The numbers that follow are not calculations or measurements: all are machine-learned estimates of what the specified method would give. Some random noise has been added.

The film-substrate work of separation (including relaxation, with the impurity remaining on the surface where it is more stable) that ML-r2SCAN+rVV10 assigns to the RuAl(110)/α-MoB-type WB(112) interface after the addition of 1.3e15 atoms/cm² of C (remark: this method has passed no lab check, and failed one on pairs that react) is 2.9 J/m2.
Based on ML-HSE06, the association energy (energy released on pairing, with all species neutral) for substitutional Co on the Hf site paired with substitutional N on the O site at nearest-neighbour distance in HfO2 (Pca21) is estimated at 1.5 eV.
The ML-r2SCAN result for the interfacial work of separation of Mo(110) bonded to YF3(010) (β-YF3 structure) with B at 2.4 atoms per nm² in between (remark: not checked against measurements) is 0.08 J/m².
In the case of a substitutional Zn atom sitting between the ErAs (rock salt) film and the Ge(110) surface (remark: an idealized interface), the dopant segregation energy (positive if the dopant prefers the semiconductor interior to every interface site) from ML-r2SCAN is -1.22 eV.
Estimated pair binding energy (energy of the isolated neutral defects minus that of the neutral pair) for a complex of the Ba_In substitutional defect and one N atom in place of a host O atom at nearest-neighbour separation in bixbyite In2O3 (ML-HSE06): 0.5 eV.
With exchange and correlation described by ML-r2SCAN+rVV10, the relaxed separation work (lower of the values for leaving the impurity on the film or on the substrate) for rutile-type SnO2(101) covered first with O at 12.0 atoms per nm² and then with Pt(111) (remark: this method failed a lab check: a work of adhesion's change between two substrates) is 0.5 J/m².
In the case of the Al_Si substitutional defect located at the Si(110)/Ni3Ge (Cu3Au type) boundary (remark: an idealized interface), the interface segregation energy from ML-r2SCAN is -1.3 eV.
The predicted pair stabilization energy (energy saved by combining two neutral defects into a neutral complex) for a single H interstitial adjacent to one Sb atom in place of a host Ge atom in germanium, using ML-HSE06, is 0.27 eV.
At the ML-r2SCAN level, the energy of segregation (dopant at the optimal interface site minus dopant in the semiconductor) for a single Fe interstitial at the plane of contact between Ti2Pd and Ge(110) (remark: an idealized interface) is -4.2 eV.
The ML-r2SCAN+rVV10 number for the work of separation (relaxed, with the impurity staying on whichever surface gives the lower energy) of Au(111) in contact with Ta-ended ε-Fe2N-type Ta2N(10-11) across an interface containing an amount of Cl equivalent to 0.90 ML (remark: this method has passed no lab check, and failed one on pairs that react) is 0.6 J/m².
The ML-r2SCAN result for the segregation energy (negative when the best interface site is more stable than a site inside the semiconductor) of an interstitial Sc atom at the buried interface of VN-covered Si(110) (remark: an idealized interface) is -1.4 eV.
The neutral-state binding energy that ML-HSE06 assigns to the 1NN complex of the S interstitial with a single Ru interstitial in 3C-SiC is 3.09 eV.
The neutral binding energy (referenced to the two isolated neutral defects, positive if pairing is favoured) that ML-HSE06 assigns to a complex of Sr at a site normally held by Ce and Na substituting for Ce at nearest-neighbour separation in CeO2 (Fm-3m) is 0.34 eV.
For Ir on Si(111) with the Li_i defect at the interface (remark: an idealized interface), the segregation energy (negative when the best interface site is more stable than a site inside the semiconductor) at the ML-r2SCAN level of theory is -1.1 eV.
[ML-r2SCAN+rVV10] The relaxed separation work for the Cu(111)/B-ended CuAl2-type Mo2B(001) stack with S at an areal density of 12.3 nm^-2 between the layers (remark: this method has passed no lab check, and failed one on pairs that react) is 1.6 J/m².
For the best-site segregation energy for one Sc atom in an interstitial position at the interface of TaRh3 (relaxed from COD 1537859) on Si(110) (remark: an idealized interface), the ML-r2SCAN value is -3.1 eV.
Evaluating the interfacial dopant segregation energy for the Os (hcp)/Si(110) heterointerface hosting Zn at an interstitial site (remark: an idealized interface) with ML-r2SCAN gives -1.4 eV.
